According to ML-r²SCAN+rVV10 shifted to the HSE06 gap, orthorhombic RbAgH2Br4 (I222, orthorhombic) has a double refraction at long wavelengths of 0.14.
At the ML-DFT (r2SCAN) level, rhombohedral La3Fe8Pt (R-3m, rhombohedral) shows a ρ0λ product of 24 ×10⁻¹⁶ Ω m².
At the ML-DFT (r2SCAN) level, orthorhombic ZrPbO4 (Cmmm, orthorhombic) shows a phonon free energy Fph(298 K) of 30 meV atom⁻¹.
At the ML-r²SCAN, against HSE06's band edges level, interstitial H in Li2CaSn2Te4 (R-3m) shows a deepest defect level measured from the nearest band edge of 0.44 eV.